Machine-learning estimates, not calculations

1. ordered crystalline IGZO (P2/m), migration of the Pt interstitial, q = 0: ML-estimated r2SCAN migration barrier 1.27 eV
2. zinc telluride, Vac$_\text{Te}$-mediated S$_\text{Te}$ diffusion, q = +1: ML-predicted HSE06 migration barrier 1.77 eV
3. zircon-type ZrSiO$_4$ (I4$_1$/amd), migration of the Fe interstitial, q = +1: ML-estimated r2SCAN migration barrier 0.39 eV
4. aluminum nitride, Cl-Cl pair (Cl$_\text{N}$–Cl$_\text{i}$): estimated HSE06 binding energy (positive if they attract) (Fermi level at the valence band's top) -0.98 eV
5. monoclinic hafnium oxide (P2$_1$/c), Cu-Cu pair (Cu$_\text{i}$–Cu$_\text{i}$): surrogate HSE06 (remark: shallow levels aren't counted) transition level above valence band (+2/0) 4.41 eV
6. magnesium oxide, Zn-Cl pair (Zn$_\text{Mg}$–Cl$_\text{i}$): ML-predicted HSE06 binding energy (positive if they attract) (Fermi level at the conduction band's bottom) 0.32 eV
7. C-type scandium oxide, Ba-C pair (Ba$_\text{Sc}$–C$_\text{i}$): estimated HSE06 (remark: shallow levels aren't counted) transition level below conduction band (0/-1) 2.32 eV
8. α-Al2O3 (R-3c), C on Al's site next to interstitial Ni: ML-HSE06 binding energy (positive if they attract) (Fermi level at the valence band's top) -0.54 eV
9. wurtzite ZnO (P63mc), Be on Zn's site next to interstitial Be: ML-HSE06 binding energy (positive if they attract) (Fermi level at the conduction band's bottom) 0.51 eV
10. gallium nitride, Al-Fe pair (Al$_\text{Ga}$–Fe$_\text{i}$): estimated HSE06 binding energy (positive if they attract) (Fermi level at the valence band's top) -0.04 eV
11. silicon, defect pair of a substitutional Pt atom and a vanadium interstitial defect: estimated HSE06 binding energy (positive if they attract) (Pt_Si(0) + vanadium_i(+1) → Pt_Si–vanadium_i(+1)) 1.24 eV
12. A-type lanthanum oxide, Ba-vacancy pair (BaLa–VO): ML-HSE06 binding energy (positive if they attract) (between neutral defects) 3.82 eV
13. 3C-silicon carbide (F$\bar{4}$3m), migration of the Mn interstitial, q = +3: ML-predicted HSE06 migration barrier 3.13 eV
14. gallium arsenide, H-Ni pair (H$_\text{i}$–Ni$_\text{i}$): surrogate HSE06 binding energy (positive if they attract) (H_i(-1) + Ni_i(0) → H_i–Ni_i(-1)) 0.56 eV
15. rutile GeO2 (P42/mnm), S on O's site next to interstitial C: ML-HSE06 (remark: shallow levels aren't counted) transition level above valence band (+4/+2) 1.44 eV
16. indium phosphide, Ga-Si pair (GaP–SiIn): ML-HSE06 binding energy (positive if they attract) (Fermi level at the valence band's top) 0.01 eV
17. α-quartz silica (P3$_2$21), migration of the Ga interstitial, q = +1: ML-predicted r2SCAN migration barrier 0.28 eV
18. beta-gallium oxide, Cl-P pair (ClO–PGa): surrogate HSE06 binding energy (positive if they attract) (Fermi level at mid-gap) -1.14 eV
19. rhombohedral lithium tantalate (R3c), migration of the As interstitial, q = -1: estimated r2SCAN migration barrier 0.72 eV
20. ceria (CeO$_2$), As-Ti pair (AsCe–TiCe): surrogate HSE06 binding energy (positive if they attract) (As_Ce(-1) + Ti_Ce(-1) → As_Ce–Ti_Ce(-2)) 0.33 eV
21. baddeleyite (zirconia), C-W pair (CO–WZr): estimated HSE06 (remark: shallow levels aren't counted) transition level above valence band (-1/-2) 4.67 eV
22. C (Fd-3m), Si on C's site next to Sn on C's site: ML-predicted HSE06 binding energy (positive if they attract) (Si_C(0) + Sn_C(0) + 2 h⁺ → Si_C–Sn_C(+2)) -1.79 eV
23. sinoite (disilicon dinitride oxide), Li-P pair (LiSi–PSi): ML-HSE06 binding energy (positive if they attract) (Li_Si(-3) + P_Si(+1) → Li_Si–P_Si(-2)) 2.57 eV
24. HfZrO4 (Pc), Cu migration by the interstitial mechanism, ordered ferroelectric, charge -1: estimated HSE06 migration barrier 1.2 eV